Estimates for ideal, clean interfaces

crystal	functional	remark	work per unit area to separate the interface into two free surfaces [J/m²]
hexagonal La (0001) on a cubic TbNiSb (110) substrate	ML-r²SCAN+rVV10	this method failed a lab check: work of separation	2.2
tetragonal Ba2Nb5O9 (001) on a cubic TbTe (100) substrate	ML-r²SCAN+rVV10	-	1.85